Surrogate-model predictions

ZrSiO4 (space group I41/amd), nearest-neighbour configuration of K at an interstitial site and Al at a site normally held by Si
functional: ML-HSE06
binding energy of the pair in charge state 0: 0.57 eV

α-SnO (space group P4/nmm), La at a site normally held by Sn directly beside substitutional Zr on the Sn site
functional: surrogate HSE06
binding energy (positive if they attract) (Fermi level at the conduction band's bottom): 0.09 eV

wurtzite BeO, Y on Be's site next to interstitial C
functional: ML-predicted HSE06
association energy for Y_Be(+1) + C_i(-1) → Y_Be–C_i(0): 1.98 eV

rock-salt MgO, V_O defect and interstitial C side by side
functional: ML-estimated HSE06
remark: shallow levels aren't counted
transition level above valence band (+1/0): 3.77 eV

zinc-blende GaP, zirconium on the gallium site next to a H_i interstitial
functional: surrogate HSE06
Fermi-level-dependent binding energy at the valence band's top: -0.1 eV

h-BN, single Ni interstitial adjacent to substitutional Ag on the B site
functional: ML-predicted HSE06
reaction energy gain for Ag_B(0) + Ni_i(+1) → Ag_B–Ni_i(+1): 2.75 eV

germanium, Pd on Ge's site next to Zn on Ge's site
functional: surrogate HSE06
binding energy for all-neutral constituents: 1.13 eV

GaN (space group P63mc), fluorine migration by the interstitial mechanism, wurtzite, charge +1
functional: surrogate HSE06
migration barrier: 2.18 eV

zinc-blende BAs, interstitially diffusing Bi in charge state +1
functional: ML-estimated r2SCAN
activation energy for migration: 1.63 eV

InGaAs2, diffusing Pd interstitials in charge state +2, ordered zinc-blende
functional: ML-estimated r2SCAN
hopping barrier for long-range diffusion: 0.49 eV

α-Al2O3, Sn atom occupying an Al site paired with Ta in place of one Al atom
functional: surrogate HSE06
energy lowering upon pairing, Sn_Al(-1) + Ta_Al(-1) → Sn_Al–Ta_Al(-2): 0.93 eV

o-HfO2 (space group Pca21), complex of one Cd atom in place of a host Hf atom and the Cu_Hf substitutional defect at nearest-neighbour separation
functional: estimated HSE06
remark: shallow levels aren't counted
-3/-4 thermodynamic level (from VBM): 2.24 eV